Surrogate-model predictions

3C-silicon carbide, Ga_C–Ge_Si center by ML-HSE (remark: shallow levels aren't counted) -> E(0/+1) - E_VBM 0.64 eV
C (space group Fd-3m), In on C's site next to S on C's site by surrogate HSE (remark: shallow levels aren't counted) -> E(−1/0) - E_VBM 4.26 eV
alpha-beryllium oxide, C_O–S_O center by estimated HSE -> E_bind (positive = bound) for n-type limit, E_F = E_c -0.08 eV
Ga2O3 (space group C2/m), C migration by the interstitial mechanism, β-phase, charge +2 by ML-predicted r²SCAN -> migration barrier 1.32 eV